Source of all values: a machine-learned model estimating the named method's output, not calculations or measurements. Some random noise has been added.

This section concerns interstitial Au neighboring P at the Se position in 2H-WSe2, whose binding energy (positive if they attract) (between neutral defects) in surrogate HSE06 is about 1.79 eV.
Surrogate HSE06 | Be on Hf's site next to vanadium on Hf's site in HfSiO4 (I41/amd) | binding energy Eb for neutral defects (positive means attraction) | about 5.4 eV
The trapping energy (energy released when the neutral cluster binds one more neutral interstitial) for an interstitial gold atom attached to the AlV complex in α-germanium, according to surrogate HSE06, is about 4.08 eV.
What does surrogate r²SCAN give for the interface segregation energy (lowest-energy interface site minus semiconductor bulk site) of the beryllium-on-Si substitution at the interface that SiGe(001) forms with Hf₀.₇Al₀.₃O₁.₅₉N₀.₁₈ (remark: an idealized interface; a learned potential made the glass)? about -0.9 eV.
Within surrogate HSE06, the binding energy (positive if they attract) (between neutral defects) for a Sb-on-O substitution paired with a Mg-on-Al substitution (Sb_O–Mg_Al) in rhombohedral lanthanum aluminate (#167) comes to about 1.11 eV.
For the vacancy-dopant cluster NSb3V in diamond-cubic Ge (Fd-3m), the total neutral-cluster binding energy expected from surrogate HSE06 is 5.96 eV.
Estimated relaxed film-substrate work of separation for molybdenum(110) in contact with lithium fluoride (001) across an interface containing aluminum at 12.7 atoms per nm² (remark: this method failed a lab check: a work of adhesion's change between two substrates) (surrogate r²SCAN+rVV10): 0.6 J/m2.
Our surrogate r²SCAN estimate of the relaxed work of adhesion for the indium(101)/TaN-terminated ditantalum nitride (112̄1) stack with boron impurities at 9.8e14 cm⁻² between the layers (remark: not checked against measurements) is 1.6 J/m2.
Next is one chlorine atom adsorbed on the sheet and one bismuth atom in place of a host Se atom side by side in molybdenum diselenide monolayer (remark: all defects neutral), where surrogate HSE06 puts the defect-pair binding energy at 1.2 eV.
When gold(001) on scandium diboride (101̄1) with an amount of hydrogen equivalent to 1/2 ML trapped beneath the film (remark: this method has passed no lab check, and failed one on pairs that react) is treated with surrogate r²SCAN+rVV10, the relaxed work of separation is 1.72 J/m2.
Within surrogate HSE06, the binding energy of the complex (neutral pair from neutral constituents, isolated defects minus complex) for a defect pair of scandium-site lithium and interstitial boron in cubic Sc2O3 comes to 6.6 eV.
Note that the surrogate r²SCAN+rVV10 work of separation for an interface holding a sheet density of 5.1e14 fluorine atoms per cm² between nickel(111) and baddeleyite-type zirconia(111) (remark: this method failed a lab check: a work of adhesion's change between two substrates) is about 1.4 J/m2.
